Machine-learning estimates, not calculations

[estimated r2SCAN+rVV10] orthorhombic GaO2H(100)/hexagonal BN(0001) interface: work of separation = 0.27 J/m^2
[estimated r2SCAN+rVV10] hexagonal La10Si8O3(10-10)/cubic PrPt2(111) interface: work of separation = 2.61 J/m^2
[estimated r2SCAN+rVV10] Pmmn CuTe(001) on Fd-3m ZrW2(110): work of separation = 2.42 J/m^2
[estimated r2SCAN+rVV10] monoclinic Pd7Se2(001)/tetragonal BaSrTi2O6(100) [perovskite (110)] interface (remark: this method failed a lab check: work of separation): work of separation = 0.91 J/m^2